Estimates, from a fitted model

Each compound, then its ML-estimated band gap [electron volts]
Al0.88Y0.12N | 4.93
RbLu5Mn4Se12 | 1.81
Cs3Sb1.8Bi0.2Cl9 | 2.87
InLaS3 | 1.60
FeH4N2 | 2.83
CsBiSeO | 1.43
HfSeS | 1.51
EuCuO3 | 1.10